Machine-learning estimates, not calculations

1. LiTl(111) on top of NbP(001): ML-estimated r²SCAN+rVV10 work of interfacial separation 2.4 J/m²
2. TaB2(0001) on top of Ir3Si(001): ML-estimated r²SCAN+rVV10 work of interfacial separation 6.8 J/m²
3. Ag2F(10-10) on top of BaAg5(10-10): ML-estimated r²SCAN+rVV10 work of interfacial separation 2.4 J/m²
4. VB(010) on top of ScSb(100): ML-estimated r²SCAN+rVV10 work of interfacial separation 3.6 J/m²